Within ML-DFT-r2SCAN, Y3Be18FeCo9Cu3 (Pmm2, No. 25) is found to have an atomization energy per atom of 4.32 eV/atom.

Fe6GaCuAl8 (P4/mmm, No. 123) was studied in ML-DFT-r2SCAN, where its DOS at E_F equals 0.362 per eV per atom.

Within ML-r²SCAN+rVV10, Cs3CaTm2In3Te10 (P-3m1) is found to have an average phonon frequency of 93 cm-1.

FrNa3BrCl3O8F8 (P2_1, No. 4) was studied in ML-DFT-r2SCAN, where its dE_g/dP equals 12 meV/GPa.

RbK4AuP2 (P6_3/mmc, No. 194) was studied in ML-r²SCAN+rVV10 shifted to the HSE06 gap, where its predicted absorption onset relative to the band gap equals 0.597 eV.

TeO2Cl2 (P2_12_12, No. 18) was studied in ML-DFT-r2SCAN, where its averaged LO-phonon energy E_LO equals 36.2 meV.

Sr2(OH)2BrCl (P3m1) was studied in ML-DFT-r2SCAN, where its r²SCAN energy gap without spin-orbit interaction equals 5.04 eV.

Within ML-DFT-r2SCAN, TiPt2Ga2 (Pmmn) is found to have an absorptive part of the interband relative permittivity at 0.75 eV of 32.7.